Estimates for ideal, clean interfaces

Ta(110) on Re-ended ReB2(0001) (rhenium diboride structure)
functional: estimated r²SCAN+rVV10
remark: this method has passed no lab check, and failed one on pairs that react
work of separation: 5.9 J/m²